Machine-learning estimates, not calculations

We ran estimated r2SCAN+rVV10 on a film of α-Ga(111) on cubic CoSi2(110) and found that its work of separation is 2.3 J/m².
We ran estimated r2SCAN+rVV10 on a film of triclinic CaGe2O5(10-1) on tetragonal Sr2ZnN2(001) and found that its work of separation is 0.9 J/m².